Output of a DFT surrogate for real and hypothetical materials (not first-principles results)

Crystal; Space group; Functional; Result
LaMg4Ga2; P42/mnm; ML-r2SCAN; imaginary part of the dielectric constant due to interband transitions at 2 eV 22.1
Zn2ScTaO6; R3; ML-r2SCAN; vibrational free energy at 298 K 34 meV atom⁻¹
EuFeAlO6; C2; ML-r2SCAN; largest site-resolved magnetic moment 5.3 μ_B
Hf7Si7Pt2Se8; P4mm; ML-r2SCAN+rVV10; E 136 GPa
ZrMnFe6Ge8; P4/mmm; ML-r2SCAN; R at λ = 633 nm 52.4 %
AgLuMo2O8; C2/c; ML-r2SCAN shifted to the HSE06 gap; birefringence at 589 nm 0.146
Rb3AlAs2; P213; ML-r2SCAN+rVV10 and r2SCAN; mean longitudinal optical phonon energy 16.2 meV
Ge5SiBi; P4/mmm; ML-r2SCAN; E 62 GPa
La5Ge4; Pnnm; ML-r2SCAN; elastic modulus c13 36 GPa
TiOsCu; P63/mmc; ML-r2SCAN; Q_LSP (−ε′/ε″) at 633 nm 0.00
K3SbIr3Se12; C2/m; ML-r2SCAN; cohesive energy E_c including the spin-orbit interaction 3.43 eV/atom
Sc8C3P2; C2/m; ML-r2SCAN; ρ·λ 36.8 ×10⁻¹⁶ Ω m²
BaLa2Cr2TiO9; Cmmm; ML-r2SCAN+U and HSE06; reflectivity below the band gap 0.153
Na10Li4Ti5Ag6Se20; R-3; ML-r2SCAN+rVV10; cohesive energy E_c including the spin-orbit interaction 3.62 eV/atom
ZnLa2O4; I41/amd; ML-r2SCAN+U; v_l 5.58 km/s
Pd (111) deposited on LaPO4 (001); -; ML-r2SCAN+rVV10; interface spacing 1.93 Å